At the ML-r²SCAN+rVV10 level, ZnSnSb2 (P-4m2, no. 115) shows a shear modulus of 26.7 GPa. According to ML-RPBE, the (100) surface of BaAg10Sn2Te6Pb2 (P-42m) has an OH adsorption energy using the revised PBE functional of Hammer, Hansen and Nørskov of 0.28 eV. According to ML-r2SCAN, crystalline W3HfN4 in contact with amorphous HfSiO4, with 4.5 O/nm² at the interface (remark: a learned potential made the glass; this method failed a lab check) has a metal gate effective work function of 4.94 eV. According to ML-r2SCAN, CsZr2N3 (P63/mmc) has an E_f of -1.43 eV per atom. According to an ML model of a learned potential, amorphous silicon lanthanum aluminum oxide (La/(Si+La+Al) = 0.21, Al/(Si+La+Al) = 0.2) has a density of 3.26 g/cm3. At the ML-r²SCAN+rVV10 level, a dilute solid solution of silver in Sb (R-3m, no. 166) shows a solution energy E_sol (elemental solute reference) of 0.87 eV. According to ML-r²SCAN+rVV10, Fd-3m La2Zr2O7(110) on P-4m2 AlGaAs2(112) [zincblende (110)] (remark: this method failed a lab check) has a work of separation of 0.91 J/m^2. According to ML-r²SCAN+rVV10, the corundum-structured Al2O3(01−12)–TiN(001) interface (remark: this method failed a lab check) has a work of separation of 1.07 J/m^2. According to ML-r2SCAN, Fe-P-Co metallic glass (32 at.% P and 18 at.% Co, balance Fe) (remark: a learned potential made the glass) has an energy of formation of -0.21 eV per atom. At the ML-r2SCAN level, Ni14GaSn (P4/mmm) shows a shear modulus of 85 GPa. According to ML-r2SCAN, Br6ReF12 (R-3, no. 148) has an E_f of -1.24 eV per atom. At the ML-r2SCAN level, a dilute solid solution of magnesium in Pd shows a solution energy E_sol (elemental solute reference) of -2.21 eV. At the ML-r²SCAN+rVV10 with HSE06 band edges level, P4/mmm PdHg(111)/Pnma Sr2Sn(101) (remark: this method failed a lab check) shows a barrier height ΦBn of 0.31 eV. At the ML-r2SCAN level, ZrSi2O6 (P42/mnm) (temperature: 300) shows an average lattice thermal conductivity κL at room temperature without isotope scattering (Boltzmann transport equation, r2SCAN) of 11.1 W m-1 K-1. At the ML-HSE06 level, ordered MgSe0.75S0.25 (Pmn21, no. 31) shows an estimated E_gap of 3.93 eV. At the ML-r²SCAN+rVV10 level, the (110) surface of KInGe2O6 (C2/c) shows an ionization energy of 6.84 eV. According to ML-r2SCAN, Ir3Hf in contact with amorphous HfO2 (remark: a learned potential made the glass; this method failed a lab check) has a metal gate effective work function of 4.30 eV. According to ML-r2SCAN, BiInTe (001) (C2/m, no. 12) has a surface energy γ of 0.10 J/m^2. At the ML-r²SCAN+rVV10 level, K2CoTlCl6 (C2/m) shows a conduction-band effective mass of 8.4 m₀. At the ML-r2SCAN level, InP(001) covered by PdSn shows a γ_int of 0.82 J/m^2. According to ML-RPBE, the (001) surface of Ga2VPb (P4/mmm) has an OH adsorption energy using the revised PBE functional of Hammer, Hansen and Nørskov of 0.36 eV. At the ML-r²SCAN+U level, ZnTi(GaO3)2 (10-11) (R-3, no. 148) shows a surface energy γ of 1.17 J/m^2. At the ML model of a dielectric-dependent hybrid + SOC level, SrZr0.75Hf0.25O3/BiScO3 on BaZrO3(001) (remark: this method failed a lab check) shows a hole barrier from SrZr0.75Hf0.25O3 into BiScO3 of -1.07 eV. At the ML-r²SCAN+rVV10 with HSE06 band edges level, Pt(110)/1L-antimonene (remark: this method failed a lab check) shows a barrier height ΦBn of 0.96 eV. According to ML-r²SCAN with HSE06 band edges, Ti on Al's site in PKU-5 (Al4B6O15) (remark: further charges may be stable) has a (0/-) acceptor level above the valence band of 6.19 eV. According to ML-r²SCAN with HSE06 band edges, c-BN(110) covered by Pd3P (remark: this method failed a lab check) has a barrier height ΦBn of 2.83 eV. At the ML-r2SCAN level, BaLaO2 (Pm, no. 6) shows a B0 of 75 GPa. According to ML-r2SCAN, an amorphous SiO2/HfO2 stack with an oxide layer whose cations are 75% carbon and 25% scandium (remark: a learned potential made the glass; this method failed a lab check; the HfO2 is largely crystalline) has a threshold voltage shift ΔVth of -0.460 V. According to ML-r²SCAN+rVV10, Im-3m Li(100) on a P6/mmm HfB2(10-11) substrate (remark: this method failed a lab check) has a work of separation of 2.15 J/m^2. According to ML-r²SCAN+rVV10, C6H4Cl2CdN2 (P21/c, no. 14) has a conduction-band effective mass of 4.8 m₀. According to ML-r2SCAN, Na4Li11Sr8CuSi8O32 (I-4, no. 82) has a static dielectric constant of 12.0. At the ML-r²SCAN+rVV10 level, a-Se-Zn-P (22 at.% Zn and 15 at.% P, balance Se) (remark: a learned potential made the glass) shows a density of 4.20 g/cm3.